# Machine-learning estimates for real and hypothetical materials (not simulated directly)

1. (100)-oriented SrCa₂AlN₃ surface [P2₁/c]: ML-r2SCAN E_vac − E_VBM 2.03 eV
2. (011)-oriented Cs₂PbO₂ surface [P1̄]: ML-r2SCAN+rVV10 E_vac − E_VBM 2.91 eV